Calculated results with some random noise added

{"formula": "baddeleyite-type HfO2", "case": "single F atom replacing O immediately neighbouring substitutional S on the O site", "xc": "approximate HSE06", "remark": "F_O–S_O(+7) is lower with its parts further apart; F_O–S_O(+7) may not be converged; the host may rearrange around S_O(+6); S_O(+6) may not be converged; a level of F_O–S_O may be missing", "binding energy for F_O(+1) + S_O(+6) → F_O–S_O(+7) [eV]": -1.3}
{"formula": "β-Ga2O3", "case": "In-on-Ga substitution with Li on the Ga sublattice as its nearest neighbour", "xc": "approximate HSE06", "E_B (neutral) [eV]": 0.02}
{"formula": "4H-SiC", "case": "vacancy of C next to a vacancy of Si", "xc": "approximate HSE06", "remark": "v_Si can rearrange into a lower defect", "defect-pair binding energy for v_C(0) + v_Si(-2) → v_C–v_Si(-2) [eV]": 3.67}
{"formula": "wurtzite GaN", "case": "nearest-neighbour pair of B occupying one Ga site and the Li_Ga substitutional defect", "xc": "approximate HSE06", "remark": "the host may rearrange around B_Ga–Li_Ga(+1)", "transition level below conduction band (+1/0) [eV]": 2.59}